Surrogate-model predictions (not simulated directly).

| Compound | Space group | Case | Theory | Remark | Result |
|---|---|---|---|---|---|
| CrS4Y2 | Pca21 | Y-site vacancy (V_{Y}), Δμ at the growth limit of lowest defect ΔHf | ML-r2SCAN with HSE06 band edges | further charges may be stable | formation energy with the Fermi level at midgap 0.93 eV |
| Ge4Li22O9(201) surface | P1 | - | ML-r2SCAN | - | surface energy per unit area 0.61 J m-2 |